Rough figures, taken from calculations and perturbed at random

Crystal, Symmetry, System, Functional, Remark, Result
4H-SiC, "P6₃mc, no. 186", defect pair of a Cl-on-C substitution and a Be-on-Si substitution, approximate DFT-HSE06, -, "binding energy E_b ((Be_Si–Cl_C)⁺¹ from Be_Si⁻² + Cl_C⁺³, positive = bound) 4.57 eV"
β-Ga2O3, C2/m, N on O's site next to Zn on Ga's site, approximate DFT-HSE06, N_O–Zn_Ga(+1) is lower with its parts further apart; N_O–Zn_Ga(+1) has rearranged away from the named sites; the host may rearrange around N_O–Zn_Ga(+1), (+1/+2) double donor level above the valence band 1.07 eV
MgO, -, defect pair of an O monovacancy and an Al-on-Mg substitution, approximate DFT-HSE06, -, "binding energy E_b ((Al_Mg–V_O)⁺³ from Al_Mg⁺¹ + V_O⁺², positive = bound) -0.83 eV"
cubic Ta, "Im3̄m, no. 229", "Ta-vacancy-assisted migration of Ta-site Al, bcc", approximate DFT-r2SCAN, -, migration barrier for 3D diffusion 0.28 eV